Machine-learning estimates, not calculations

## Pnma GdGaO3(100) on Pnma NaMgF3(001)
estimated r2SCAN+rVV10 results
work of separation: 2.15 J/m²

## P63/mmc Mg (10-10) on top of I4/mcm Ta2Ni (101)
estimated r2SCAN+rVV10 results
work of separation: 2.82 J/m²

## Cmcm ScGe2 (021) on top of I41/amd Sn (110)
estimated r2SCAN+rVV10 results
work of separation: 1.41 J/m²

## Fm-3m TiC(100) on Pnma NiSi(111)
estimated r2SCAN+rVV10 results
work of separation: 2.74 J/m²

## Cmcm TlI (111) on top of Pnnm CaCl2 (100)
estimated r2SCAN+rVV10 results
work of separation: 0.24 J/m²

## Fm-3m Pt (100) on top of P4/mmm K2PdCl4 (111)
estimated r2SCAN+rVV10 results
remark: this method failed a lab check: work of separation
work of separation: 0.93 J/m²

## I4/mmm In (110) on top of Pnma SnS (100)
estimated r2SCAN+rVV10 results
remark: this method failed a lab check: work of separation
work of separation: 0.45 J/m²

## Pm-3m SmRh(111) on P63/mmc Sr(10-10)
estimated r2SCAN+rVV10 results
work of separation: 2.01 J/m²

## R-3m PtCoO2 (0001) on top of P63/mmc MnTe (0001)
estimated r2SCAN+rVV10 results
remark: this method failed a lab check: work of separation
work of separation: 2.98 J/m²

## P63/mmc WSe2(0001) on I4/mmm Rb2HgO2(001)
estimated r2SCAN+rVV10 results
work of separation: 0.24 J/m²

## P63/mmc Zr3Al3C5(0001) on P63/mmc V2AlC(0001)
estimated r2SCAN+rVV10 results
work of separation: 3.33 J/m²

## Pm-3m SrHg (100) on top of P42/mnm GeO2 (101)
estimated r2SCAN+rVV10 results
remark: this method failed a lab check: work of separation
work of separation: 3.32 J/m²

## Pm-3m HoRh (100) on top of P42/mnm CoGa3 (001)
estimated r2SCAN+rVV10 results
work of separation: 3.86 J/m²

## Im-3m V(110) on I-42d AgGaSe2(103)
estimated r2SCAN+rVV10 results
remark: this method failed a lab check: work of separation
work of separation: 2.88 J/m²

## Li (110)/Al-terminated Ti3AlC2 (0001) (312 MAX type)
estimated r2SCAN+rVV10 results
remark: this method has passed no lab check, and failed one on pairs that react
work of separation: 1.73 J/m²

## Fm-3m Yb (110) on top of P63/mmc Re (10-10)
estimated r2SCAN+rVV10 results
work of separation: 2.74 J/m²

## Al (001)/TiO2 (101) (anatase structure)
estimated r2SCAN+rVV10 results
remark: this method failed a lab check: a work of adhesion's change between two substrates
work of separation: 1.01 J/m²

## CuZn (110)/NiGe (111) (MnP type)
estimated r2SCAN+rVV10 results
remark: this method has passed no lab check, and failed one on pairs that react
work of separation: 2.3 J/m²

## Fm-3m ScB12 (111) on top of P63/mmc Ti2AlC (0001)
estimated r2SCAN+rVV10 results
work of separation: 8.41 J/m²

## R-3m As(0001) on I4/mcm Pt3Ge(101)
estimated r2SCAN+rVV10 results
work of separation: 1.45 J/m²

## Pnma IrSi(101) on Pnma MoGe2(001)
estimated r2SCAN+rVV10 results
work of separation: 3.17 J/m²

## Pm-3m VIr3 (111) on top of P63/mmc Lu (0001)
estimated r2SCAN+rVV10 results
work of separation: 4.58 J/m²

## Pm-3m HoMg (100) on top of Pca21 ZrO2 (100)
estimated r2SCAN+rVV10 results
remark: this method failed a lab check: work of separation
work of separation: 2.85 J/m²

## P63/mmc Tc (10-10) on top of Pm-3m MgPd (100)
estimated r2SCAN+rVV10 results
work of separation: 3.5 J/m²

## Pm-3m VIr3 (111) on top of P-421m BaTe3 (100)
estimated r2SCAN+rVV10 results
remark: this method failed a lab check: work of separation
work of separation: 2.05 J/m²

## Fd-3m LaRh2(100) on R-3 La4Ti3O12(10-14)
estimated r2SCAN+rVV10 results
remark: this method failed a lab check: work of separation
work of separation: 1.89 J/m²

## CuZn (110)/C (001) (diamond structure)
estimated r2SCAN+rVV10 results
remark: this method failed its lab check
work of separation: 2.87 J/m²

## Y (0001)/YTaO4 (010) (M′-fergusonite type)
estimated r2SCAN+rVV10 results
remark: this method failed a lab check: a work of adhesion's change between two substrates
work of separation: 1.55 J/m²

## Fd-3m TiW(100) [bcc (100)] on I-4 Ni3P(100)
estimated r2SCAN+rVV10 results
work of separation: 5.12 J/m²

## P63/mmc PtSb(10-10) on Fm-3m HfC(100)
estimated r2SCAN+rVV10 results
work of separation: 1.11 J/m²

## P-3m1 Ce2N2Se (01-11) on top of Fm-3m LiH (100)
estimated r2SCAN+rVV10 results
work of separation: 0.57 J/m²

## Im-3m Nb(111) on Fm-3m Co2MnSi(110)
estimated r2SCAN+rVV10 results
work of separation: 3.93 J/m²